Surrogate-model predictions

ML-estimated HSE06 predicts that F on O's site next to interstitial Co in α-Al2O3 (R-3c) has a pair binding energy for (F_{O}–Coᵢ) (q = +2) formed from F_{O} (q = +1) + Coᵢ (q = +1) (energy released on pairing) of -0.27 eV.
ML-estimated HSE06 predicts that a complex of Cu incorporated on the Ga sublattice and W incorporated on the Ga sublattice in monoclinic Ga₂O₃ has a pair binding energy for (Cu_{Ga}–W_{Ga}) (q = -1) formed from Cu_{Ga} (q = -2) + W_{Ga} (q = +1) (energy released on pairing) of 0.99 eV.